Values estimated by a neural network (not first-principles results)

Q: What does ML-r2SCAN+rVV10 give for P21/m ZrTe3(001) grown on Fm-3m ScB12(100)?
A: The CPD is 0.21 eV.

Q: What does ML-r2SCAN+rVV10 give for P6/mmm MgB2(10-11) grown on I4/mcm Ni2B(101)?
A: The CPD is -1.37 eV.

Task: estimate the ML-r2SCAN+rVV10 result for Pnma PdSi(101) on Fm-3m CoSi2(110), fit 4.
Answer: CPD -0.16 eV

Task: estimate the ML-r2SCAN+rVV10 result for Fm-3m TaC(100) grown on Pm-3m NdHg(100).
Answer: CPD 0.58 eV

Q: What does ML-r2SCAN+rVV10 give for Pnma Ru2Si(100) grown on Pa-3 CuS2(100)?
A: The CPD is -0.92 eV.

Task: estimate the ML-r2SCAN+rVV10 result for Pm-3m LuMg(100) grown on Fm-3m Cu(111).
Answer: CPD -1.68 eV

Q: What does ML-r2SCAN+rVV10 give for Fm-3m HoS(100) on Fm-3m Pt(111)?
A: The CPD is -3.37 eV.

Q: What does ML-r2SCAN+rVV10 give for Pm-3n Mo3Si(110) on Cmcm CaTi2O4(001)?
A: The CPD is 1.17 eV.

Task: estimate the ML-r2SCAN+rVV10 result for Pm-3m CoGa(110) grown on P4/mmm MnPd(110).
Answer: CPD 0.78 eV

Task: estimate the ML-r2SCAN+rVV10 result for Cmcm ZrSi(010) on I41md NbP(001).
Answer: CPD 0.40 eV

Task: estimate the ML-r2SCAN+rVV10 result for Fm-3m ZrN(100) on Cmcm BaAg(010).
Answer: CPD 0.01 eV

Q: What does ML-r2SCAN+rVV10 give for Cmcm ZrTe5(010) grown on C2/m Ni3Sn4(001)?
A: The CPD is 0.14 eV.